Note: every value here is a machine-learned estimate of the named method's result; none was calculated or measured. Some random noise has been added.

For Cu at an interstitial site at the plane of contact between Mg and Si(111) (remark: an idealized interface), the segregation energy per dopant atom expected from ML-predicted r2SCAN is -1.49 eV.
For one Be atom in place of a host Si atom at the Si(110) face beneath a layer of TaGe2 (remark: an idealized interface), the segregation energy per atom (most stable interface position minus a position inside the semiconductor) expected from ML-predicted r2SCAN is about -1.9 eV.
Method: ML-predicted r2SCAN; property: segregation energy (energy change on moving the dopant from inside the semiconductor to its most stable interface site); structure: an extra Co atom between lattice sites at the interface of Ge(110) with an overlayer of Au (remark: an idealized interface); value: -1.25 eV.
For reference, the ML-predicted r2SCAN interfacial segregation energy (energy at the preferred interface site, taking the semiconductor interior as zero) for Ge occupying one Si site at the PdSi/Si(110) interface (remark: an idealized interface) is about -0.22 eV.
When substitutional B on the Si site placed at the Hf2Si-on-SiGe(001) interface (remark: an idealized interface) is treated with ML-predicted r2SCAN, the solute segregation energy (energy with the dopant at its preferred interface site less that with it in the semiconductor) is -1.0 eV.
The ML-predicted r2SCAN result for the bulk-to-interface transfer energy (dopant energy at the best interface site minus that in the semiconductor) of Li on Si(111) with the F interstitial at the interface (remark: an idealized interface) is -4.2 eV.
Method: ML-predicted r2SCAN; property: segregation energy (energy change on moving the dopant from inside the semiconductor to its most stable interface site); structure: the Be-on-Si substitution where HfGe2 meets Si(001) (remark: an idealized interface); value: -1.2 eV.
The ML-predicted r2SCAN segregation energy for P on the Ge sublattice in the interfacial region of CoSi2 (fluorite type)/Ge(111) (remark: an idealized interface) is -1.4 eV.
For reference, the ML-predicted r2SCAN interface segregation energy (referenced to the dopant inside the semiconductor, negative if the best interface site attracts it) for a single S interstitial at the junction of PtSn4 (relaxed from COD 1522862) and Si(110) (remark: an idealized interface) is about -1.4 eV.
Result for Tm (hcp) on SiGe(110) with a single Nb interstitial at the interface (remark: an idealized interface), ML-predicted r2SCAN level, segregation energy: about -2.6 eV.
ML-predicted r2SCAN puts the segregation energy per dopant atom for a single W interstitial at the interface between Pd2Si and Ge(111) (remark: an idealized interface) at about -2.5 eV.
Turning to an interstitial C atom at the buried interface of Sc-covered Ge(110) (remark: an idealized interface), the ML-predicted r2SCAN segregation energy (negative when the best interface site is more stable than a site inside the semiconductor) amounts to -4.62 eV.
Density functional theory with ML-predicted r2SCAN puts the segregation energy (negative when the best interface site is more stable than a site inside the semiconductor) for substitutional N located at the Si(110)/Ir2Si (Co2Si type) boundary (remark: an idealized interface) at -1.43 eV.
For one As atom in place of a host Si atom where ScB12 meets Si(001) (remark: an idealized interface), the ML-predicted r2SCAN segregation energy (final minus initial energy as the dopant leaves the semiconductor interior for the best interface site) is -0.6 eV.
Density functional theory with ML-predicted r2SCAN puts the segregation energy (best interface site versus semiconductor bulk, negative values favour pile-up) for an interstitial Li atom where NbGe2 meets Si(110) (remark: an idealized interface) at -0.66 eV.
Using ML-predicted r2SCAN, we find that the segregation energy per dopant atom for a single Te atom replacing Ge at the YCu2/Ge(001) interface (remark: an idealized interface) is -3.2 eV.
